Q: What does ML-DFT-r2SCAN give for monoclinic ScNb<sub>3</sub>O<sub>9</sub> (Cc) (temperature: 300)?
A: The isotopically pure average lattice thermal conductivity at room temperature (r2SCAN, BTE) is 2.35 W/(m K).

Task: estimate the ML-DFT-r2SCAN result for hexagonal Sr<sub>3</sub>SbBO<sub>3</sub> (P6<sub>3</sub>/mmc) (at T = 300 K).
Answer: k<sub>L</sub> (no isotope scattering) 2.93 W/(m K)

Task: estimate the ML-DFT-r2SCAN result for rhombohedral MgBeS<sub>2</sub> (R3m) (at T = 300 K).
Answer: k<sub>L</sub> (no isotope scattering) 24.5 W/(m K)

Q: What does ML-DFT-r2SCAN give for SrSMoO7 (P21/c) (temperature: 300)?
A: The isotopically pure average lattice thermal conductivity at room temperature (r2SCAN, BTE) is 0.88 W/(m K).